Crystal & Space group & Method & Interband ε2 (0.75 eV) \\
\hline
Cu4ScTh & No. 216 & ML-r²SCAN & 62 \\